Machine-learning estimates, not calculations

When a nearest-neighbor pair of a Ga_i interstitial and a F atom at an interstitial site in wurtzite GaN in P63mc is calculated with ML-HSE06, the binding energy for E_F pinned at the valence band's top is 0.8 eV.